Estimates, from a fitted model

# ML-estimated average volume per atom [Å³/atom]; ML-estimated point of fusion [K]; ML-estimated shear modulus [GPa]
TaPtGe is 15.7 1700 56
LiH4CP0.97V0.03O3 is 10.0 620 11.5
Er2Si2Se2O13 is 11.4 1400 73
Li0.072Ag0.528Ba0.69Nb0.31Ti0.4O3 is 13.8 1600 56
Pb0.4Ca0.3Sr0.3Mo0.8W0.2O4 is 14.2 1500 31.1
Sb0.2Bi2S2Rh3.3 is 19.4 1200 33.6
F2Sb3Pd9 (Cmcm) is 15.8 1200 28.6
ScTeBr is 30 1400 16.5